Machine-learning estimates, not calculations

According to surrogate r2SCAN+rVV10, Fm-3m Th (111) on Pnnm RuSb2 (010) (remark: this method failed a lab check: work of separation) has a work of separation of 2.46 J/m2.

According to surrogate r2SCAN+rVV10, Pnnm PtGe2 (110) on Fddd TiGe2 (111) has a work of separation of 1.65 J/m2.

At the surrogate r2SCAN+rVV10 level, P21/c MoO2 (010) on P63/mmc Cd (0001) shows a work of separation of 0.74 J/m2.

At the surrogate r2SCAN+rVV10 level, P4/mbm Mo3B2 (100) on Pm-3m RbCaF3 (110) (remark: this method failed a lab check: work of separation) shows a work of separation of 1.13 J/m2.